ML-r2SCAN+rVV10 gives c-BN (100) grown on monoclinic As₂S₃ (010) (remark: this method failed a lab check) a work of separation of 0.84 J/m2.
ML-HSE06 gives Li2MoF6 (P-3m1) an estimated band-gap energy of 2.18 eV.